Estimated by a model fitted to DFT

Formula & Functional & Remark & Result \\
\hline
Zr3GeO8(001) [I-42m] grown on MgCN2(01-12) [R-3m] & ML-r2SCAN+rVV10 & - & work of separation (WoS) 0.81 J/m^2 \\
Pt3Sn(111) on C-ended WC(0001) (tungsten carbide structure) & ML-r2SCAN+rVV10 & this method has passed no lab check, and failed one on pairs that react & interfacial cleavage energy 4.14 J/m^2 \\
Pmmn Cu3Al(001) on Cmcm YSi(010) & ML-r2SCAN+rVV10 & - & work of separation (WoS) 2.68 J/m^2 \\
Ta(110) on MgF2(100) (rutile structure) & ML-r2SCAN+rVV10 & this method failed a lab check: a work of adhesion's change between two substrates & interfacial cleavage energy 0.72 J/m^2 \\
Bi(0001)/OsO2(110) (rutile type) interface & ML-r2SCAN+rVV10 & this method has passed no lab check, and failed one on pairs that react & interfacial cleavage energy 0.98 J/m^2 \\
TiTe2(0001) [P-3m1] grown on Rh(110) [Fm-3m] & ML-r2SCAN+rVV10 & - & work of separation (WoS) 1.86 J/m^2 \\
I-42m V3S(100) on F-43m GaP(110) & ML-r2SCAN+rVV10 & this method failed a lab check: work of separation & work of separation (WoS) 2.31 J/m^2 \\
Sr3SnO(100) [Pm-3m] grown on In(101) [I4/mmm] & ML-r2SCAN+rVV10 & - & work of separation (WoS) 1.25 J/m^2 \\
TiSi2(111) [Fddd] grown on CoGe(100) [C2/m] & ML-r2SCAN+rVV10 & - & work of separation (WoS) 2.76 J/m^2 \\
Na(110)/Bi2O3(010) (bismite type) interface & ML-r2SCAN+rVV10 & this method failed a lab check: a work of adhesion's change between two substrates & interfacial cleavage energy 0.61 J/m^2 \\
P63/mmc ZrNi3(10-10) on P63/mmc TiSe(10-10) & ML-r2SCAN+rVV10 & - & work of separation (WoS) 2.38 J/m^2 \\
Ta2Si(101) [I4/mcm] grown on TiN(100) [Fm-3m] & ML-r2SCAN+rVV10 & - & work of separation (WoS) 2.84 J/m^2 \\